# Output of a DFT surrogate (not simulated directly)

## TaAlSi2Ni6Au (Imm2)
ML-r2SCAN results
resistivity times mean free path: 18.7 ×10⁻¹⁶ Ω m²

## Zn2Cr9Ni9Pd (Pbcm)
ML-r2SCAN results
resistivity times mean free path: 18.8 ×10⁻¹⁶ Ω m²

## Nb₂CoRh (P4/mmm)
ML-r2SCAN results
resistivity times mean free path: 8.6 ×10⁻¹⁶ Ω m²

## LaNi3Cu2 (Cmmm)
ML-r2SCAN results
resistivity times mean free path: 14.4 ×10⁻¹⁶ Ω m²

## Pt₂CrSe₆ (C2/m)
ML-r2SCAN+rVV10 results
resistivity times mean free path: 36.7 ×10⁻¹⁶ Ω m²

## Ca₃Pd₂Ge₃ (P4mm)
ML-r2SCAN results
resistivity times mean free path: 21.5 ×10⁻¹⁶ Ω m²

## Fe₅Ni₂Pt (I4/mmm)
ML-r2SCAN results
resistivity times mean free path: 8.9 ×10⁻¹⁶ Ω m²

## YSc₅Se₃O (Cmcm)
ML-r2SCAN results
resistivity times mean free path: 24.7 ×10⁻¹⁶ Ω m²

## V₁₇Pt₃Si₁₂ (Amm2)
ML-r2SCAN results
resistivity times mean free path: 30.0 ×10⁻¹⁶ Ω m²

## Sc₅VOs₆ (Aea2)
ML-r2SCAN results
resistivity times mean free path: 10.0 ×10⁻¹⁶ Ω m²

## Sc₄BiTe₂Se (P2/m)
ML-r2SCAN+rVV10 results
resistivity times mean free path: 21.7 ×10⁻¹⁶ Ω m²

## HfIrPd₂ (P4/mmm)
ML-r2SCAN results
resistivity times mean free path: 10.9 ×10⁻¹⁶ Ω m²